Output of a DFT surrogate for possibly hypothetical materials (not calculations).

Calculations on Co3Pd5 (space group P4/nmm) with ML-DFT-r2SCAN yield a density of 11 g cm⁻³. With ML-r2SCAN+U+rVV10, we obtain for TlMo2O2F7 (space group Pmmn) a vibrational Helmholtz free energy at 1000 K of -313 meV per atom. With ML-DFT-r2SCAN, we obtain for NbNiAsO6 (space group P312) an electron polaron mass of 1.7 m_0. With ML-DFT-r2SCAN, we obtain for Ta5W5Mo2 (space group P4/mmm) an imaginary part of the dielectric constant due to interband transitions at 5 eV of 20. Calculations on NiTa10Sr3Ba2O18 (space group Pm) with ML-DFT-r2SCAN yield a density of 10 g cm⁻³. Calculations on the CdxMg1−xTe (x = 0.625)/MgTe heterojunction on a (110) InSb substrate with ML-HSE06 with spin–orbit coupling yield an estimated band gap Eg of MgTe of 2.9 eV. Calculations on AlNi4Cu3 (space group P4/mmm) with ML-DFT-r2SCAN yield an elastic constant C11 of 269 GPa. With ML-DFT-r2SCAN, we obtain for CoGa7Sb2P28 (space group P1) an elastic constant C12 of 34 GPa. Calculations on LiBa2RuH7 (space group P63/mmc) with ML-DFT-r2SCAN yield an E of 63 GPa. Calculations on Co3Cr3Sc2Ge5 (space group Pmmn) with ML-DFT-r2SCAN yield a ρλ along the worst axis of 73 ×10⁻¹⁶ Ω m². Calculations on Na5I3Cl2 (space group Fmm2) with ML-r2SCAN+rVV10 and r2SCAN yield a largest squared thickness coupling factor of 2.5 %. Calculations on Y2Tl3SbS6 (space group C2/m) with ML-r2SCAN+rVV10 shifted to the HSE06 gap yield a long-wavelength refractive index of 3.0. With ML-DFT-r2SCAN, we obtain for MnCoScSi2 (space group I-4m2) an elastic constant C11 of 216 GPa. With ML-DFT-r2SCAN, we obtain for Nb2Y5O12 (space group C2/m) a B/G of 2.3. Calculations on Cu3Co2Y2 (space group C2/m) with ML-DFT-r2SCAN yield an imaginary part of the dielectric constant due to interband transitions at 1 eV of 39. Calculations on Al6Au8Pt (space group P-3c1) with ML-DFT-r2SCAN yield an imaginary part of the dielectric constant due to interband transitions at 5 eV of 4.9. Calculations on BiGa3Au4Ca2 (space group P-4m2) with ML-DFT-r2SCAN yield a N(EF) with SOC of 0.43 per eV per atom. With ML-DFT-r2SCAN, we obtain for AuNi4La5 (space group P4/mmm) an unscreened Drude plasma energy of 4.8 eV. Calculations on Al2InSb3 (space group Cc) with ML-r2SCAN+rVV10 and r2SCAN yield a hole Fröhlich coupling constant of 0.14. With ML-r2SCAN+rVV10 with HSE06 band edges, we obtain for the tetragonal ScVO4(100)/SiO2(001) (I-42d) interface an electron barrier from SiO2 into ScVO4 of -3.0 eV. Calculations on ScHgTlBr6 (space group P312) with ML-r2SCAN+rVV10 yield a vibrational Helmholtz free energy at 1000 K of -565 meV per atom. With ML-DFT-r2SCAN, we obtain for CrMn5Ge2 (space group P-4m2) a DOS at the Fermi level of 0.6 per eV per atom. Calculations on WCa2MgN4 (space group Pmn2_1) with ML-DFT-r2SCAN yield an equivalent Debye temperature for the first phonon frequency moment of 728 K. Calculations on PdNa2Sb2O7 (space group P2_1/c) (300 K) with ML-DFT-r2SCAN yield a median group velocity of heat-carrying phonons of 2.9 km s⁻¹.